Surrogate-model predictions

We ran surrogate r2SCAN on V_{N}-mediated Te_{N} diffusion in wurtzite AlN (q = +4) and found that its migration barrier is 3.5 eV.
We ran surrogate HSE06 on the complex formed by Hf-site In and Zr-site Si (In_{Hf}–Si_{Zr}) in HfZrO4 [Pc] (an ordered alloy) and found that its binding energy (positive if they attract) (Fermi level at mid-gap) is 0.33 eV.
We ran surrogate HSE06 on Cd migration by the interstitial mechanism in HfSiO4 [I41/amd] (zircon-type, charge 0) and found that its migration barrier is 0.33 eV.
We ran estimated HSE06 on the complex formed by substitutional P and vanadium at an interstitial site in Si-I and found that its binding energy (positive if they attract) (between neutral defects) is 0.51 eV.
When the complex formed by Zr-site Ta and Ni at an interstitial site (Ta_{Zr}–Ni_{i}) in monoclinic ZrO2 is calculated with surrogate HSE06 (remark: shallow levels aren't counted), the transition level below conduction band (-1/-2) is 0.06 eV.
We ran estimated HSE06 on the complex formed by Hf-site B and antisite Hf on the O sublattice (B_{Hf}–Hf_{O}) in baddeleyite-type HfO2 and found that its binding energy (positive if they attract) (between neutral defects) is 6.25 eV.
When Fe on Ga's site next to Ti on Ga's site in wurtzite GaN [P63mc] is calculated with ML-HSE06, the binding energy (positive if they attract) (between neutral defects) is 0.82 eV.
We ran estimated r2SCAN on Cr hopping between interstitial positions in anatase TiO2 (q = +6) and found that its migration barrier is 1.74 eV.
When the complex formed by O-site Se and Cr at an interstitial site (Se_{O}–Cr_{i}) in theta-Al2O3 is calculated with ML-predicted HSE06, the binding energy (positive if they attract) (Fermi level at the valence band's top) is -1.91 eV.
When the complex formed by In-site Ca and In-site Sc (Ca_{In}–Sc_{In}) in bixbyite In2O3 is calculated with ML-HSE06, the binding energy (positive if they attract) (Fermi level at the host's own trapped hole's level) is 0.25 eV.
When N migration by the vacancy mechanism in GeO2 [P42/mnm] (rutile, on O's site, paired with a vacancy of O, charge +3) is calculated with ML-predicted HSE06, the migration barrier is 2.34 eV.
We ran ML-HSE06 on the complex formed by Ga-site Mo and Na at an interstitial site (Mo_{Ga}–Na_{i}) in beta-Ga2O3 [C2/m] and found that its binding energy (positive if they attract) (Mo_Ga(+3) + Na_i(+1) → Mo_Ga–Na_i(+4)) is -1.04 eV.